Surrogate-model predictions

Q: What does surrogate r2SCAN+rVV10 give for the cubic La(111)/Hf$_{3}$Ge$_{2}$(110) interface?
A: The work of separation is 3.11 J/m².